Compound  Space group  Method  Remark  Charge-current spin polarization Pj [%]
FeRhB2  Pmn21  ML-r2SCAN meta-GGA  -  0
Zr4Zn16Cr6Fe5Pd24  P4/mmm  ML-r2SCAN meta-GGA  -  11
Fe2MnMg  I4/mmm  ML-r2SCAN meta-GGA  -  53
Mo3Fe3P  Fd-3m  ML-r2SCAN meta-GGA  -  2
LaTa2Co9  R-3m  ML-r2SCAN meta-GGA  -  36
Mn8Sn  I4/mmm  ML-r2SCAN meta-GGA  -  8
Mn3Fe7Zn2  R-3m  ML-r2SCAN meta-GGA  -  73
Sc2Fe3Co4Pt7  R3  ML-r2SCAN meta-GGA  -  59
Mn3Pt  Pmmm  ML-r2SCAN meta-GGA  -  -2
V4SnSe8  F-43m  ML-r2SCAN meta-GGA  -  -21
Nb2W4Mo3  P-3m1  ML-r2SCAN meta-GGA  -  -7
CaLa2Cu  R3m  ML-r2SCAN meta-GGA  -  -3
Lu2CoSi6  Pbam  ML-r2SCAN meta-GGA  -  9
Cu5Rh  P4/mmm  ML-r2SCAN meta-GGA  -  21
Co2Al  I41/amd  ML-r2SCAN meta-GGA  -  80
Mg3Sc5Zn10Mo2  I-4m2  ML-r2SCAN meta-GGA  -  -5
Ir2Ga3  Pbcn  ML-r2SCAN meta-GGA  -  16
Na6Ta2Ti6TlCo3S22  C2/m  ML-r2SCAN meta-GGA  -  -53
Ti7Zn4Ga10Ni2  P-6m2  ML-r2SCAN meta-GGA  -  -11
Co3Au  Pmmm  ML-r2SCAN meta-GGA  -  65
Ni7GeAs2  I4/mmm  ML-r2SCAN meta-GGA  -  17
W5Mo6Mn  Immm  ML-r2SCAN meta-GGA  -  -19
Ca4Mg3Cu  P4/mmm  ML-r2SCAN meta-GGA  -  7
Ba4MoAs4  P42/nmc  ML-r²SCAN+rVV10  -  81
Rh2MoGa  F-43m  ML-r2SCAN meta-GGA  -  25
Ti15Ga6NiGe12  P3  ML-r2SCAN meta-GGA  -  -6
InFeNi8Pd3  C2/m  ML-r2SCAN meta-GGA  -  71
Ca2Mg3Co  R-3m  ML-r2SCAN meta-GGA  -  34
Os2Ge  Pnma  ML-r2SCAN meta-GGA  -  15
Dy9Er3Cu6Rh2  P-3  ML-r2SCAN meta-GGA  4f moments left out  -5
Mn3FeAl12  P4/mmm  ML-r2SCAN meta-GGA  -  19
CoPd6Cu2  Fmmm  ML-r2SCAN meta-GGA  -  40